- Y$_{3}$Mo/a-HfO$_{2}$ interface: ML-r2SCAN (remark: a learned potential made the glass) unrelaxed W$_{sep}$ 3.6 J/m^2
- LaSr on amorphous SiO2: ML-r2SCAN (remark: a learned potential made the glass) unrelaxed W$_{sep}$ 3.0 J/m^2
- crystalline Pt3Hf on amorphous Al2O3 with 4.5 O/nm² between them: ML-r2SCAN (remark: a learned potential made the glass) unrelaxed W$_{sep}$ 3.3 J/m^2
- GaNb/a-HfO$_{2}$ interface: ML-r2SCAN (remark: a learned potential made the glass) unrelaxed W$_{sep}$ 1.2 J/m^2
- largely disordered YSr/a-HfO$_{2}$ interface: ML-r2SCAN (remark: a learned potential made the glass) unrelaxed W$_{sep}$ 3.5 J/m^2
- Ru$_{3}$W/a-ZrO$_{2}$ interface: ML-r2SCAN (remark: a learned potential made the glass) unrelaxed W$_{sep}$ 2.3 J/m^2
- GaV/a-ZrO$_{2}$ interface: ML-r2SCAN (remark: a learned potential made the glass) unrelaxed W$_{sep}$ 1.1 J/m^2
- crystalline Mo$_{3}$IrN$_{4}$/a-SiO$_{2}$ interface: ML-r2SCAN (remark: a learned potential made the glass) unrelaxed W$_{sep}$ 0.9 J/m^2
- Ga$_{3}$Ca/a-SiO$_{2}$ interface: ML-r2SCAN (remark: a learned potential made the glass) unrelaxed W$_{sep}$ 1.4 J/m^2
- Hf3Ru on amorphous HfO2 with 2 O/nm² between them: ML-r2SCAN (remark: a learned potential made the glass) unrelaxed W$_{sep}$ 3.8 J/m^2
- crystalline Mo$_{3}$VH$_{4}$/a-ZrO$_{2}$ interface, with 4.5 interfacial O atoms per nm²: ML-r2SCAN (remark: a learned potential made the glass) unrelaxed W$_{sep}$ 3.2 J/m^2
- OsZr/a-SiO$_{2}$ interface: ML-r2SCAN (remark: a learned potential made the glass) unrelaxed W$_{sep}$ 2.3 J/m^2
- CrNb/a-Al$_{2}$O$_{3}$ interface: ML-r2SCAN (remark: a learned potential made the glass) unrelaxed W$_{sep}$ 2.7 J/m^2
- largely disordered LaZr/a-ZrO$_{2}$ interface: ML-r2SCAN (remark: a learned potential made the glass) unrelaxed W$_{sep}$ 4.2 J/m^2
- TlIn/a-HfO$_{2}$ interface, with 2 interfacial O atoms per nm²: ML-r2SCAN (remark: a learned potential made the glass) unrelaxed W$_{sep}$ 1.7 J/m^2
- CrTa/a-HfO$_{2}$ interface: ML-r2SCAN (remark: a learned potential made the glass) unrelaxed W$_{sep}$ 3.3 J/m^2
- Ba$_{3}$Ti/a-HfO$_{2}$ interface, with 7 interfacial O atoms per nm²: ML-r2SCAN (remark: a learned potential made the glass) unrelaxed W$_{sep}$ 2.9 J/m^2
- Co$_{3}$Hf/a-HfSiO$_{4}$ interface, with 4.5 interfacial O atoms per nm²: ML-r2SCAN (remark: a learned potential made the glass) unrelaxed W$_{sep}$ 2.3 J/m^2
- V$_{3}$Pt/a-Al$_{2}$O$_{3}$ interface: ML-r2SCAN (remark: a learned potential made the glass) unrelaxed W$_{sep}$ 2.5 J/m^2
- Nb3Mn on amorphous HfO2: ML-r2SCAN (remark: a learned potential made the glass) unrelaxed W$_{sep}$ 3.0 J/m^2
- MoV on amorphous Al2O3 with 4.5 O/nm² between them: ML-r2SCAN (remark: a learned potential made the glass) unrelaxed W$_{sep}$ 2.1 J/m^2
- CrV/a-Al$_{2}$O$_{3}$ interface: ML-r2SCAN (remark: a learned potential made the glass) unrelaxed W$_{sep}$ 2.8 J/m^2
- AuZr/a-SiO$_{2}$ interface: ML-r2SCAN (remark: a learned potential made the glass) unrelaxed W$_{sep}$ 1.4 J/m^2
- Cu3Au on amorphous HfSiO4 with 7 O/nm² between them: ML-r2SCAN (remark: a learned potential made the glass) unrelaxed W$_{sep}$ 1.9 J/m^2
- OsTa on amorphous Al2O3 with 2 O/nm² between them: ML-r2SCAN (remark: a learned potential made the glass) unrelaxed W$_{sep}$ 2.8 J/m^2
- Lu3Hf on amorphous SiO2: ML-r2SCAN (remark: a learned potential made the glass) unrelaxed W$_{sep}$ 3.6 J/m^2
- crystalline MoN/a-HfSiO$_{4}$ interface: ML-r2SCAN (remark: a learned potential made the glass) unrelaxed W$_{sep}$ 1.4 J/m^2
- Mg$_{3}$Os/a-HfSiO$_{4}$ interface: ML-r2SCAN (remark: a learned potential made the glass) unrelaxed W$_{sep}$ 1.4 J/m^2
- Tc on amorphous ZrO2: ML-r2SCAN (remark: a learned potential made the glass) unrelaxed W$_{sep}$ 2.8 J/m^2
- largely disordered BeZn/a-HfO$_{2}$ interface, with 4.5 interfacial O atoms per nm²: ML-r2SCAN (remark: a learned potential made the glass) unrelaxed W$_{sep}$ 4.1 J/m^2
- Mo$_{3}$Au/a-Al$_{2}$O$_{3}$ interface: ML-r2SCAN (remark: a learned potential made the glass) unrelaxed W$_{sep}$ 1.4 J/m^2
- Ti$_{3}$Nb/a-SiO$_{2}$ interface: ML-r2SCAN (remark: a learned potential made the glass) unrelaxed W$_{sep}$ 3.3 J/m^2